These calculated values have been blurred a little, so none is exact.

According to approximate r²SCAN, the migration barrier (in all three dimensions) for interstitial Cl (Cl_i) diffusion in aluminum oxide (R-3c, corundum, 1- charge state) (remark: In r2SCAN a form with the displaced host atom further from the guest, or the host further rearranged, lies up to 0.2 eV below the lowest compact form; The r2SCAN search in 270 sites also met a path whose top is at only about 0.8 eV) equals 0.8 eV.
In approximate r²SCAN, the segregation energy per defect associated with a Σ5(310) Mo GB with O_Mo at the compressed site is -2.38 eV.
We consider the junction between Al0.375Ga0.625As and In0.0625Al0.1875Ga0.75As0.875Sb0.125, strained to GaAs (110), for which the approximate HSE06+SOC electron barrier from the first layer into the second is -0.1 eV.
For a system consisting of Ru-vacancy-assisted migration of Ru-site Sn in ruthenium (P63/mmc, hcp), the approximate r²SCAN vacancy formation energy is about 3.12 eV.
Result for the Ti3C2Cl2/Sb2Te3 monolayer junction, approximate r2SCAN+rVV10 level, unrelaxed work of separation: 0.2 J/m².
If you need the hole barrier from the lower sheet into the upper for CdBr2/PbI2 bilayer (remark: this method failed a lab check: barrier for holes), approximate r2SCAN+rVV10 with HSE06 band edges gives 1.2 eV.
Property: segregation energy (from the interior of AlN); system: a substitutional Mn impurity (Al or Ga site) at the AlN/GaN(0001) interface (impurity sheet density 2.85×10¹⁴ cm⁻²) (remark: a nearly equal site gives another shift); approximate HSE06 value: about 0.04 eV.
If you need the electron barrier for tetragonal MgF2(100) contacted by hexagonal Ti(10-10) (remark: this method failed a lab check: a barrier's change between two metals on one substrate), approximate r2SCAN+rVV10 with HSE06 band edges gives 2.3 eV.
If you need the work of separation for Pm-3m VTc(100) on C2/c Bi2Se3O10(11-1) (remark: this method failed a lab check: work of separation), approximate r2SCAN+rVV10 gives about 4.2 J/m².
